Formula & Space group & Theory & Young's modulus [GPa] \\
\hline
cubic Ba$_{2}$P & Fm$\bar{3}$m, cubic & ML-PBEsol & 27.0 \\